Rough figures, taken from calculations and perturbed at random.

The binding energy Eb (EF = Ev + Eg/2, energy released on pairing) for a pair made of a vacancy on the O sublattice and a substitutional C impurity at the O site in quartz (SiO2) (P3221) (remark: C_O–v_O(0) has rearranged away from the named sites), according to approximate HSE06, is about 1.27 eV.
Q: What is the approximate HSE06 + SOC valence band offset (first layer relative to the second layer) for the AlGaAs (Al fraction 0.8125)/SiGe (Ge fraction 0.90625) interface grown on Ge(110)? A: about -1.07 eV.
Next is the AlGaSb (Al fraction 0.8125)/AlGaSb (Al fraction 0.5625) interface grown on GaSb(001), where approximate HSE06 + SOC puts the conduction band offset (second layer relative to the first layer) at -0.04 eV.
Note that the approximate PBE0 binding energy Eb ((Al_{Hf}-Zr_{Hf})⁺ formed from Al_{Hf}⁺ + Zr_{Hf}⁰, energy released on pairing) for Al on Hf's site next to Zr on Hf's site in HfO2 (Pca21) (remark: the host may rearrange around Al_Hf(+1)) is 0.1 eV.
For a pair made of a substitutional Y impurity at the Hf site and a substitutional S impurity at the O site in m-HfO2 (remark: a level of S_O–Y_Hf may be missing), the metastable (2+/+) double donor level above the valence band expected from approximate HSE06 is about 1.55 eV.
If you need the impurity segregation energy from the bulk for sample 1 of the contact of amorphous Ti0.50Si0.50 on silicon with Si replaced by B at plane 4, site 1 (4 Si neighbours), approximate r2SCAN (Ansatz, unrelaxed) gives about -0.6 eV.
The approximate r2SCAN partitioning energy (bulk In0.5Al0.5P minus bulk In0.5Ga0.5P) for S_P at the In0.5Al0.5P/In0.5Ga0.5P(001) interface (1.55 × 10¹⁴ atoms per square centimeter) is about 0.09 eV.
What does approximate r2SCAN+rVV10 with HSE06 band edges give for the valence band offset (bottom layer relative to the top layer) of a vertical BiClTe/In2Se3-oct heterostructure of monolayers (remark: this method failed a lab check: barrier for holes)? -0.8 eV.
